Surrogate-model predictions for materials that may not exist (not simulated directly).

We ran an ML model of the study of a defect (r2SCAN, against HSE06's band edges) on the N_Sb defect in Rb2LiLuSb2 (space group Ibam, no. 72) (remark: further charges may be stable) and found that its energy of formation of the defect with the Fermi energy at the gap centre, in the growth limit that favours it is 1.83 eV.
When In2TeSe2 (space group I41md) is calculated with ML-r2SCAN+rVV10, the isotopically pure average lattice thermal conductivity at 300 K (r2SCAN, BTE) is 1.24 W/mK.